formula, theory, remark, ideal work of separation (W_sep) [J/m²]
"Gd3NbO7(100) grown on ferroelectric orthorhombic ZrO2(110), coincidence cell 3", ML-r2SCAN+rVV10, this method failed a lab check, 2.44
PdSb2(111) grown on Sb2Se3(101), ML-r2SCAN+rVV10, this method failed a lab check, 0.91
F-43m CdS(110) on Pnma YScO3(100), ML-r2SCAN+rVV10, this method failed a lab check, 1.02
Pnma GdAlO3(001) on R-3m Bi2Se3(0001), ML-r2SCAN+rVV10, this method failed a lab check, 0.39
Amm2 BaTiO3(010) on P4/nmm BiOCl(001), ML-r2SCAN+rVV10, this method failed a lab check, 0.50
"AlGaN2(100) [wurtzite (11-20)] grown on Ti2AlC(0001), coincidence cell 2", ML-r2SCAN+rVV10, this method failed a lab check, 4.13
Fm-3m RbF(100) on Ia-3 Dy2O3(110), ML-r2SCAN+rVV10, this method failed a lab check, 0.81
ScPt(110) grown on Cu3Al(001), ML-r2SCAN+rVV10, this method failed a lab check, 2.80